# Neural-network predictions for known or invented materials

When rubidium silver thorium sulfide (RbAgThS3) [Cmcm, #63] is calculated with ML-r²SCAN, the bulk modulus K is 29.9 GPa.
When amorphous Sc0.9Ca0.1O1.45 in contact with GaN is calculated with ML-r²SCAN with hybrid band edges (remark: a learned potential made the glass; this method failed a lab check), the conduction band offset (Sc0.9Ca0.1O1.45 relative to GaN) is 1.74 eV.
When sodium indium titanium oxide (NaInTi2O6) [P21/m, #11] is calculated with ML-PBE0, the electronic part of the relative permittivity (εel) is 4.01.
When uranium manganese bismuth oxide (UMn3Bi2O11) [Fd-3m, #227] is calculated with ML-r²SCAN+U (remark: without LO-TO splitting), the ω_max(Γ) is 698 1/cm.
We ran ML-r²SCAN+rVV10 on BCF4NO3 [Cm, #8] and found that its effective mass (holes) is 18.8 m0.
When the (10-13) surface of KNaTiF6 [P63/mmc] (from the bulk band edges) is calculated with ML-HSE06, the ionization energy is 10.62 eV.
We ran ML-r²SCAN+rVV10 on amorphous Bi48Pb44Ba8 oxide (remark: a learned potential made the glass) and found that its modulus of elasticity in tension is 30.1 GPa.
We ran ML-r²SCAN+D3 on amorphous As10S74Te16 (remark: a learned potential made the glass) and found that its energy of formation is 0.07 eV atom⁻¹.
We ran ML-r²SCAN on B6CaHfO18Sr6 [R-3, #148] and found that its average linear thermal expansivity at T = 300 K is 11.4 10⁻⁶/K.
We ran ML-r²SCAN+rVV10 on the (10-1) facet of vanadium cobalt silicide (VCoSi) [P21/m, #11] and found that its electron work function is 4.41 eV.
We ran ML-r²SCAN+U+rVV10 on the (401) facet of titanium zinc nickel oxide (TiZn2Ni4O9) [Pca21, #29] and found that its ionization energy is 5.64 eV.
We ran ML-r²SCAN on NbBi on amorphous Al2O3 (remark: a learned potential made the glass) and found that its rigid work of separation is 0.20 J/m2.